Estimates, from a fitted model

props['Na2AgBiBr6']['ML-estimated elastic constant C44'] = '8 GPa'
pretty sure the ML-estimated elastic constant C44 of gold monosulfide is 8.9 GPa